Ca₂SrGeS₄ (P3₁) / ML-HSE06, on the structure from r2SCAN+rVV10 / HSE06 electronic dielectric constant: 5.6
Ti₂Ca₃O₇ (Imm2) / ML-r2SCAN and HSE06 / high-frequency relative permittivity: 4.4
MgLa₂O₄ (Cmce) / ML-r2SCANh / high-frequency relative permittivity: 4.2
TaEuCa₂O₆ (R-3) / ML-hybrid DFT (HSE06) / high-frequency relative permittivity: 3.8
Al6WO12 (R-3) / ML-hybrid DFT (HSE06) / high-frequency relative permittivity: 3.7
ordered Cd₀.₅Zn₀.₅S (R32) / ML-r2SCAN and r2SCAN+rVV10 / high-frequency relative permittivity: 5.3
SmNbO₄ (samarium niobate) (I4₁/amd) / ML-DFT (r2SCAN) / high-frequency relative permittivity: 3.7
infinite-layer CuCaO₂ / ML-hybrid DFT (HSE06) / high-frequency relative permittivity: 5.2